# Surrogate-model predictions

- orthorhombic Ca2NCl [Cmce], (311) surface plane: ML-r2SCAN filled surface states above valence top 0.18 eV
- orthorhombic MgNbPt2Sb2 [Pmn21]: ML-r2SCAN volume 21 Å³/atom